Predictions of a model fitted to DFT for possibly hypothetical materials.

H21C26N4O4F3 (space group Cc), at 300 K by ML-r²SCAN -> lattice thermal conductivity of a polycrystal with 100 nm grains 1.00 W/m-K
B2 Ni2 O8 Si1 V1 (space group C2/c, monoclinic), at 300 K by ML-r2SCAN+U -> lattice thermal conductivity of a polycrystal with 100 nm grains 8.6 W/m-K